{"formula": "amorphous Fe45Hf31La24 oxide", "xc": "ML-r2SCAN", "remark": "a learned potential made the glass", "static dielectric constant": 19.4}
{"formula": "amorphous Ta79Sr21 oxynitride with 73% N", "xc": "ML-r2SCAN", "remark": "a learned potential made the glass", "static dielectric constant": 22.4}
{"formula": "non-crystalline Si0.39La0.33Bi0.28O1.695", "xc": "ML-r2SCAN", "remark": "a learned potential made the glass", "static dielectric constant": 16.3}
{"formula": "non-crystalline Si0.46W0.2In0.18Ga0.16O2.03", "xc": "ML-r2SCAN", "remark": "a learned potential made the glass", "static dielectric constant": 7.00}
{"formula": "amorphous Si60In18Hf17Zn5 oxide", "xc": "ML-r2SCAN", "remark": "a learned potential made the glass", "static dielectric constant": 7.7}
{"formula": "non-crystalline hafnium aluminum oxynitride (Al/(Hf+Al) = 0.41, N/(N+O) = 0.5)", "xc": "ML-r2SCAN", "remark": "a learned potential made the glass", "static dielectric constant": 18.6}
{"formula": "a-Ta0.56Sn0.1Si0.3Sb0.04", "xc": "ML-r2SCAN", "remark": "a learned potential made the glass", "static dielectric constant": 19.1}
{"formula": "non-crystalline Al0.21Se0.53S0.26", "xc": "ML-r2SCAN", "remark": "a learned potential made the glass", "static dielectric constant": 8.4}